CrLi9N5 (101) (P-1, no. 2), from the bulk band edges; ML-r2SCAN; VBM depth below vacuum: 3.0 eV
CsNaSe (001) (I4/mmm, no. 139), from the bulk band edges; ML-r²SCAN+rVV10; VBM depth below vacuum: 2.8 eV
BaNb2O6 (10-1) (C2/m, no. 12), from the bulk band edges; ML-HSE06; VBM depth below vacuum: 7.8 eV
RbTlPtF6 (P312), (0001) surface, from the bulk band edges; ML-r2SCAN; VBM depth below vacuum: 5.8 eV
Cr2GaKO8 (001) (C2/m, no. 12), from the bulk band edges; ML-HSE06; VBM depth below vacuum: 6.5 eV
AsN4Y3 (10-17) (R3m, no. 160), from the bulk band edges; ML-r2SCAN; VBM depth below vacuum: 3.4 eV
AuBO3 (10-1) (P21/m, no. 11), from the bulk band edges; ML-HSE06; VBM depth below vacuum: 8.1 eV
O5Sb2 (001) (P21/m, no. 11), from the bulk band edges; ML-r²SCAN+rVV10; VBM depth below vacuum: 9.2 eV